Neural-network predictions for known or invented materials (not first-principles results):

Calculations on monoclinic Hf2Te(001) on top of cubic TlCl(110) with ML-r2SCAN+rVV10 (remark: this method failed a lab check) yield an interfacial work of separation of 0.73 J m-2.

Calculations on a-Lu0.7Zr0.3O1.65/Si with ML-r2SCAN with hybrid band edges (remark: a learned potential made the glass; this method failed a lab check) yield a conduction-band edge of the insulator above that of the semiconductor of 1.70 eV.